# Properties predicted by machine learning

[an ML model of the study of a defect (r2SCAN+rVV10, against HSE06's band edges)] Sb2Te3 (C2/m), interstitial H (remark: further charges may be stable): defect's formation energy in mid-gap, under the growth that favours it = 1.5 eV
[ML-r2SCAN+rVV10] BaEuSb2P (P1, no. 1): plasma frequency = 1.2 eV
[ML-r2SCAN meta-GGA] Pt6ZnGa(110) slab (P4/mmm, no. 123): surface energy = 1.8 J/m²
[ML-r2SCAN meta-GGA] Ag2ZnTiS4 (I-4, no. 82): electronic permittivity = 7.5
[ML-r2SCAN meta-GGA] Rh4GeO8(20-1) slab (C2/m, no. 12), from the bulk band edges: ionization potential = 6.2 eV
[ML-HSE06 hybrid DFT] NaLi5BeTe4(110) slab (C2/c, no. 15), from the bulk band edges: ionization potential = 5.1 eV
[ML-r2SCAN+D3] Se0.46Sb0.32Si0.22 glass (remark: a learned potential made the glass): estimated gap without tail states = 1.5 eV
[ML-r2SCAN meta-GGA] Rb2CeF6 (Immm, no. 71): hole mass = 11 m_e
[an ML model of a dielectric-dependent hybrid+SOC] β-Al0.5In0.5GaO3/β-Al1.5Ga0.5O3 on β-Ga2O3(010) (remark: this method failed a lab check): hole barrier from the first layer into the second = 0.4 eV
[ML-r2SCAN+rVV10 with HSE06 band edges] 1L platinum diselenide/titanium nitride (100) interface (remark: this method failed a lab check): electron barrier = 0.5 eV
[ML-PBEsol+SOC] LiPd2Sb (Fm-3m): resistivity at 300 K = 16 μΩ cm
[ML-r2SCAN meta-GGA] Ga2Zr2O7 (P21, no. 4): mean electron effective mass = 1.1 electron masses